Calculated results with some random noise added

* germanium, nearest-neighbor pair of Ga substituting for Ge and Ga substituting for Ge: approximate HSE06 pair binding energy for a Fermi level at the conduction band's bottom -0.34 eV
* HfZrO4 [Pc], complex of silicon replacing a hafnium atom and strontium on the hafnium site, an ordered alloy: approximate HSE06 (remark: the host may rearrange around Si_Hf–Sr_Hf(0)) binding energy (positive if they attract) (Si_Hf(0) + Sr_Hf(0) → Si_Hf–Sr_Hf(0)) 1.76 eV
* 4H-SiC, Mg on Si's site next to Mg on Si's site: approximate HSE06 (remark: Mg_Si–Mg_Si can rearrange into a lower defect) binding energy (positive if they attract) (Mg_Si(-2) + Mg_Si(-1) → Mg_Si–Mg_Si(-3)) -0.92 eV
* zircon, ZrSiO4, P-on-Si substitution immediately neighbouring the Zr vacancy: approximate HSE06 (remark: P_Si–v_Zr can rearrange into a lower defect) transition level below conduction band (-1/-3) 4.4 eV
* hexagonal GaN, nearest-neighbour pair of the Fe_Ga substitutional defect and P on the N sublattice: approximate HSE06 transition level above valence band (+1/0) 1.17 eV
* monoclinic HfO2 [P21/c], Al on the Hf site paired with a Cu_i interstitial: approximate HSE06 thermodynamic charge transition level (+3/+2) from the valence band -0.11 eV
* rock-salt MgO, Na_Mg substitution paired with a Na_Mg substitution: approximate HSE06 binding energy of the complex formed via Na_Mg(-1) + Na_Mg(-1) → Na_Mg–Na_Mg(-2) -0.87 eV
* TiO2 [P42/mnm], interstitial Ta atom in the +5 charge state, rutile: approximate r2SCAN (remark: r2SCAN's barrier changed by -0.34 eV from the smaller supercell to the larger, so it may not be converged in the cell's size; In r2SCAN another form that isn't compact lies up to 0.2 eV below the one that the barrier counts from) migration barrier (within the (0 0 1) plane) 1 eV
* bixbyite Y2O3, germanium on the yttrium site next to hafnium on the yttrium site: approximate HSE06 binding energy, neutral complex from neutral partners 2.91 eV
* α-Al2O3 [R-3c], nearest-neighbor pair of an Y atom occupying an Al site and La at an Al site: approximate HSE06 transition level above valence band (+2/+1) 0.54 eV
* rutile GeO2 [P42/mnm], Al on Ge's site next to N on O's site: approximate HSE06 (remark: Al_Ge–N_O(+3) has rearranged away from the named sites) position of the +3/-1 level above the VBM 1.66 eV
* hafnon, HfSiO4, complex of a N_O substitution and substitutional nitrogen on the oxygen sublattice: approximate HSE06 (remark: the host may rearrange around N_O–N_O(+3)) energy released by the reaction N_O(+1) + N_O(+2) → N_O–N_O(+3) 3.6 eV
* CdTe [F-43m], Zn migration by the interstitial mechanism, zinc-blende, charge +2: approximate HSE06 long-range migration barrier (in all three dimensions) 0.5 eV
* silicon, 1NN complex of Sn at a site normally held by Si with substitutional In on the Si site: approximate HSE06 energy lowering upon pairing, In_Si(0) + Sn_Si(0) → In_Si–Sn_Si(0) 0.27 eV
* C [Fd-3m], P substituting for C and N substituting for C side by side: approximate HSE06 binding energy of the neutral pair 2.54 eV
* bixbyite Sc2O3, 1NN complex of the O vacancy with a single O vacancy: approximate HSE06 location of ε(+2/+1) above the valence band edge 4.18 eV